Estimates, from a fitted model

# ML-estimated Poisson ratio; ML-estimated bulk modulus [GPa]
GdFe$_{3}$Ni$_{2}$ = 0.30 124
Ti$_{5}$Ga$_{2.74}$Ge$_{0.26}$ (space group P6$_{3}$/mcm) = 0.26 124
Hf$_{0.95}$Ti$_{0.05}$N$_{0.94}$ = 0.25 267
TiSn$_{2}$ = 0.25 92
Co$_{0.5}$SiNi$_{0.5}$ = 0.28 181
Sn$_{0.8}$Te$_{0.2}$I$_{4}$ = 0.27 9.5
Si$_{4}$Au = 0.30 114
Ti$_{3}$PtC = 0.28 197
FeNi2Sn = 0.38 149
Ti$_{6}$AlBiC$_{4}$ = 0.21 159
Eu$_{3}$SbO$_{7}$ = 0.28 151
NaBiTeSe = 0.27 34.1
SrNd2Br8 = 0.31 29.6
Ga$_{2}$Ni$_{3}$Au = 0.36 167
Al$_{0.8}$V$_{0.132}$Ni$_{6.32}$W$_{0.748}$ (space group Pm$\bar{3}$m) = 0.31 211
Rh$_{0.85}$Ir$_{0.15}$ = 0.26 280
Cu$_{4}$CrSn (space group F$\bar{4}$3m) = 0.31 113
Sn$_{2}$CS = 0.29 49.9
NdCrIr$_{2}$ = 0.36 163
Ti$_{6}$FeSiC$_{4}$ = 0.21 188
TaTiV = 0.36 142
ErV$_{2}$Si$_{2}$ = 0.25 124
Na$_{2}$Mg$_{2}$SiO$_{5}$ = 0.27 83
NiNbV = 0.33 207
Al$_{0.76}$C$_{0.04}$Co$_{6.32}$W$_{0.88}$ = 0.29 212
Ba$_{7}$K$_{2}$Ni$_{4}$Sb$_{8}$ = 0.28 33.6
P3H5O10 = 0.25 22.3
Ca$_{3}$In$_{4}$H$_{12}$Se$_{3}$O$_{24}$ = 0.30 55
Nd0.69Ho2.31NbO7 = 0.27 145
Ti$_{2}$AlAs = 0.25 119
PrAgSe$_{2}$ = 0.31 57
Pr$_{2}$Y$_{2}$O$_{7}$ (space group Fd$\bar{3}$m) = 0.29 155